Machine-learning estimates, not calculations

Task: estimate the surrogate r²SCAN+rVV10 result for La(111) on a Ta-terminated Ta₂N(101̄1) substrate (remark: this method has passed no lab check, and failed one on pairs that react).
Answer: work of separation 3.29 J/m²

Q: What does surrogate r²SCAN+rVV10 give for a Fm3̄m LiBr(110)/P4mm PbTiO₃(100) stack?
A: The work of separation is 0.68 J/m².

Q: What does surrogate r²SCAN+rVV10 give for an I4/mcm W₂B(001)/P3̄m1 Co₂AlSi₂(011̄1) stack?
A: The work of separation is 4.87 J/m².

Q: What does surrogate r²SCAN+rVV10 give for V(110) on a SrO-terminated SrTiO₃(001) substrate (remark: this method failed a lab check: a work of adhesion's change between two substrates)?
A: The work of separation is 1.44 J/m².

Q: What does surrogate r²SCAN+rVV10 give for a Fm3̄m CaSe(100)/I4̄2m Ag₂BaGeS₄(001) stack?
A: The work of separation is 0.41 J/m².

Task: estimate the surrogate r²SCAN+rVV10 result for a Fm3̄m TiC(100)/P6₃/mmc Ta₂AlC(0001) stack.
Answer: work of separation 4.42 J/m²

Task: estimate the surrogate r²SCAN+rVV10 result for Ce(111) on MgTiO3(0001) (ilmenite structure) (remark: this method failed a lab check: a work of adhesion's change between two substrates).
Answer: work of separation 1.7 J/m²

Q: What does surrogate r²SCAN+rVV10 give for Fm-3m CdF2(111) on Pnma Ca2Ge(001)?
A: The work of separation is 1.68 J/m².

Task: estimate the surrogate r²SCAN+rVV10 result for a P6₃/mmc Hf(0001)/P6/mmm VB₂(101̄1) stack.
Answer: work of separation 4.96 J/m²

Q: What does surrogate r²SCAN+rVV10 give for a Fm3̄m ThO₂(110)/I4₁/a SrMoO₄(001) stack?
A: The work of separation is 1 J/m².

Q: What does surrogate r²SCAN+rVV10 give for Im-3m K(110) on Fm-3m VH2(111)?
A: The work of separation is 0.73 J/m².

Q: What does surrogate r²SCAN+rVV10 give for an I4₁md NbP(001)/I4/mmm BaO₂(001) stack (remark: this method failed a lab check: work of separation)?
A: The work of separation is 4.13 J/m².

Task: estimate the surrogate r²SCAN+rVV10 result for a C2/c Ba₂ZnO₃(001)/I4/m Ga₂Te₅(121) stack.
Answer: work of separation 1.12 J/m²

Q: What does surrogate r²SCAN+rVV10 give for a P3̄m1 Sb₂Te(0001)/Pna2₁ ZnSiN₂(010) stack (remark: this method failed a lab check: work of separation)?
A: The work of separation is 0.61 J/m².

Q: What does surrogate r²SCAN+rVV10 give for an I4/mmm Sr₄As₂O(101)/P3₁21 AlPO₄(0001) stack?
A: The work of separation is 1.93 J/m².

Task: estimate the surrogate r²SCAN+rVV10 result for a Pm3̄m MgAu(100)/Fddd TiSi₂(010) stack.
Answer: work of separation 2.28 J/m²

Task: estimate the surrogate r²SCAN+rVV10 result for a Pm3̄m NdB₆(111)/R3̄m MoB₂(101̄4) stack.
Answer: work of separation 2.3 J/m²

Task: estimate the surrogate r²SCAN+rVV10 result for a P4/nmm SnO(001)/P3̄1m CaSb₂O₆(101̄2) stack.
Answer: work of separation 0.71 J/m²

Task: estimate the surrogate r²SCAN+rVV10 result for a Fm3̄m ZrC(100)/Fm3̄m LaP(100) stack (remark: this method failed a lab check: work of separation).
Answer: work of separation 0.97 J/m²

Q: What does surrogate r²SCAN+rVV10 give for a F4̄3m InP(110)/Fm3̄m Cs₂PtCl₆(110) stack?
A: The work of separation is 0.25 J/m².

Task: estimate the surrogate r²SCAN+rVV10 result for Au(001) on TiSi2(001) (C49 structure) (remark: this method has passed no lab check, and failed one on pairs that react).
Answer: work of separation 2.69 J/m²

Q: What does surrogate r²SCAN+rVV10 give for Im-3m W(110) on Aea2 Si2CN4(100) (remark: this method failed a lab check: work of separation)?
A: The work of separation is 2.26 J/m².

Q: What does surrogate r²SCAN+rVV10 give for a P4/mmm MnAl(201)/Pm3̄m VRh₃(110) stack?
A: The work of separation is 4.82 J/m².

Q: What does surrogate r²SCAN+rVV10 give for a Fd3̄m SrPd₂(111)/Fm3̄m LaMg₃(111) stack?
A: The work of separation is 2.48 J/m².